Machine-learning estimates, not calculations

surrogate r²SCAN+rVV10 run on niobium(110) [Im3̄m] with a NbAu₂(101̄0) [P6/mmm] overlayer finished: work of separation W_sep = 4.79 J/m^2
surrogate r²SCAN+rVV10 run on titanium cobalt antimonide (110) [F4̄3m] with a diplatinum silicide (100) [I4/mmm] overlayer (remark: this method failed a lab check: work of separation) finished: work of separation W_sep = 3.23 J/m^2